These calculated values have been blurred a little, so none is exact

According to approximate DFT-HSE06, a complex of a N atom occupying an O lattice site and a F atom occupying an O lattice site in monoclinic HfO2 (space group P2_1/c) has a (0/−) charge transition level above the VBM of 5.3 eV.
At the approximate DFT-HSE06 level, a complex of a B-site vacancy and an As-site vacancy in zinc-blende BAs (remark: v_As–v_B can rearrange into a lower defect) shows a (+/0) charge transition level above the VBM of 0.31 eV.
According to approximate DFT-HSE06, a complex of an O atom occupying a N lattice site and a Ge atom occupying a Si lattice site in β-Si3N4 (space group P6_3/m) (remark: the host may rearrange around Ge_Si–O_N(-3); some electrons of Ge_Si–O_N(-3) may be the host's own) has a (−/3−) charge transition level above the VBM of 5.87 eV.
At the approximate DFT-HSE06 level, a complex of the H interstitial and a Ga-site vacancy in zinc-blende GaAs (remark: v_Ga–H_i can rearrange into a lower defect) shows a (−/2−) charge transition level above the VBM of 0.92 eV.
At the approximate DFT-HSE06 level, a complex of a Mn atom occupying a Ga lattice site and an In atom occupying a Ga lattice site in wurtzite GaN shows a (2+/+) charge transition level above the VBM of 0.3 eV.
According to approximate DFT-HSE06, a complex of the H interstitial and a Cl atom occupying a Te lattice site in zinc-blende ZnTe (remark: the host may rearrange around Cl_Te–H_i(-2); at or just beyond a band edge in HSE06) has a (0/2−) charge transition level above the VBM of 1.8 eV.
At the approximate DFT-HSE06 level, a complex of a N atom occupying an O lattice site and a Ga atom occupying a Zr lattice site in baddeleyite (ZrO2) (remark: Ga_Zr–N_O(+6) may not be converged) shows a (6+/4+) charge transition level above the VBM of 0.64 eV.
At the approximate DFT-HSE06 level, a complex of a N atom occupying an O lattice site and a F atom occupying an O lattice site in bixbyite Sc2O3 shows a (+/0) charge transition level above the VBM of 2.22 eV.
At the approximate DFT-HSE06 level, a complex of the Cu interstitial and a Mg atom occupying an Al lattice site in α-Al2O3 (remark: Mg_Al–Cu_i can rearrange into a lower defect) shows a (+/0) charge transition level above the VBM of 3.05 eV.
At the approximate DFT-HSE06 level, Sr on Hf's site next to Y on Zr's site in HfZrO4 (space group Pc) (an ordered alloy) (remark: the host may rearrange around Sr_Hf–Y_Zr(+1); the host may rearrange around Sr_Hf–Y_Zr(0)) shows a (+/0) charge transition level above the VBM of 0.31 eV.
According to approximate DFT-HSE06, a complex of a Ga atom occupying a Si lattice site and a Be atom occupying a Si lattice site in 4H-SiC has a (2−/3−) charge transition level above the VBM of 0.88 eV.
At the approximate DFT-HSE06 level, a complex of the Si self-interstitial and a substitutional Ge atom in diamond cubic Si shows a (0/−) charge transition level above the VBM of 0.94 eV.
According to approximate DFT-HSE06, a complex of the Li interstitial and a C atom occupying an O lattice site in alpha-quartz SiO2 (space group P3_221) has a (0/−) charge transition level above the VBM of 4.7 eV.
According to approximate DFT-HSE06, Ca on Al's site next to Li on Al's site in wurtzite AlN (space group P63mc) has a (0/2−) charge transition level above the VBM of 1.89 eV.
At the approximate DFT-HSE06 level, a complex of the H interstitial and the H interstitial in cubic diamond (C) (remark: at or just beyond a band edge in HSE06) shows a (2+/0) charge transition level above the VBM of -0.16 eV.